These calculated values have been blurred a little, so none is exact

Calculations on the -2 state of C on interstitial sites in Al2O3 [C2/m] (θ-phase) with approximate r2SCAN yield a hopping barrier for long-range diffusion (along [0 1 0]) of 1.2 eV.
With approximate HSE06, we obtain for the H_i-H_i complex in w-AlN a complex binding energy, H_i(+1) + H_i(+1) → H_i–H_i(+2) of -0.07 eV.